Calculated results with some random noise added

Formula  Case  Functional  Transition level above valence band (0/-1) [eV]
germanium-I  Va_{Ge}-Bi_{Ge} pair  approximate HSE06  -0.18